Estimates for ideal, clean interfaces

| formula | theory | remark | result |
|---|---|---|---|
| Pt(111) on Ta2O5(111) (B-type pentoxide structure) | ML-estimated r²SCAN+rVV10 | this method failed a lab check: a work of adhesion's change between two substrates | work of interfacial separation per unit area 1.05 J/m2 |
| Imma BaAg$_2$(011)/F$\bar{4}$3m ZnSe(110) | ML-estimated r²SCAN+rVV10 | this method failed a lab check: work of separation | interface separation energy 0.88 J/m2 |
| P4/mmm CoPt(001) on P63/mmc MnSb(10-11) | ML-estimated r²SCAN+rVV10 | - | interface separation energy 3.53 J/m2 |
| I-42d SiO2(101) on Pnnm FeSe2(001) | ML-estimated r²SCAN+rVV10 | - | interface separation energy 1.42 J/m2 |
| P6$_3$/mmc Tm(0001)/R$\bar{3}$c Al$_2$O$_3$(01$\bar{1}$2) | ML-estimated r²SCAN+rVV10 | this method failed a lab check: work of separation | interface separation energy 2.12 J/m2 |
| R3c BiFeO$_3$(11$\bar{2}$0)/F$\bar{4}$3m GaP(110) | ML-estimated r²SCAN+rVV10 | - | interface separation energy 1.57 J/m2 |
| R-3m NaInSe2(01-12) on Fdd2 Ag2O3(110) | ML-estimated r²SCAN+rVV10 | - | interface separation energy 2.5 J/m2 |
| RuAl(110)/anti-CdI2-type Nb$_2$C(01$\bar{1}$2) | ML-estimated r²SCAN+rVV10 | this method has passed no lab check, and failed one on pairs that react | work of interfacial separation per unit area 3.77 J/m2 |
| I4/mmm TiGa3(112) on Pm-3m NbRh3(110) | ML-estimated r²SCAN+rVV10 | - | interface separation energy 4.13 J/m2 |
| Pm$\bar{3}$m Sc$_3$InN(100)/P4$_3$2$_1$2 ZnP$_2$(001) | ML-estimated r²SCAN+rVV10 | this method failed a lab check: work of separation | interface separation energy 1.73 J/m2 |
| Fm$\bar{3}$m Rh(111)/I4/mmm WSi$_2$(101) | ML-estimated r²SCAN+rVV10 | - | interface separation energy 4.72 J/m2 |
| Pm-3m YZn(100) on Cmcm AgCuS(010) | ML-estimated r²SCAN+rVV10 | this method failed a lab check: work of separation | interface separation energy 3.1 J/m2 |